A fitted model's guesses for known or invented materials

With ML-DFT (r2SCAN), we obtain for ThPd2 (space group I4/mmm) a predicted Eg of 0.00 eV. Calculations on orthorhombic Si₂CO₂ (space group Cmc2₁, orthorhombic) with ML-GW (G0W0 from r2SCAN) yield a predicted Eg of 6.77 eV. Calculations on amorphous Fe₇₃Mo₁₃P₁₄ (at.%) with ML-DFT (r2SCAN) (remark: a learned potential made the glass) yield a mass density ρm of 7.70 g/cm3. With ML-hybrid DFT (HSE06), we obtain for tetragonal Sr₂₃HgSi₈O₄₀ (space group P4, tetragonal) a predicted Eg of 4.03 eV. With ML-DFT (r2SCAN), we obtain for tetragonal SrLa₂Au (space group P4mm, tetragonal) a predicted Eg of 0.00 eV. Calculations on rhombohedral Co₃NiAlSi₃ (space group R3, rhombohedral) with ML-DFT (r2SCAN) yield a shear modulus μ of 127 GPa. Calculations on a film of trigonal SrZn₂As₂(101̄1) on cubic Rb₂S(110), fit 2 with ML-r2SCAN+rVV10 with HSE06 band edges yield a VBM of the film relative to the substrate of 1.90 eV. Calculations on perovskite YScO₃(110) grown on cubic KHgF₃(110) with ML-r2SCAN+rVV10 (remark: this method failed a lab check) yield a work per unit area to separate the interface into two free surfaces of 2.00 J/m2. Calculations on orthorhombic PbGa₂S₄ (space group Fddd, orthorhombic) with ML-r2SCAN+rVV10 yield a static dielectric constant κ of 32.1. Calculations on monoclinic Cs₂MoO₂S₂ (space group P2₁/c, monoclinic) with ML-hybrid DFT (HSE06) yield a clamped-ion dielectric permittivity ε(∞) of 3.18. With ML-hybrid DFT (HSE06), we obtain for C26H18N4 (space group Cmm2) a predicted Eg of 2.72 eV. With ML-DFT (r2SCAN), we obtain for tetragonal PdNbF₆ (space group I4/mmm, tetragonal) a ΔHf of -2.63 eV atom⁻¹.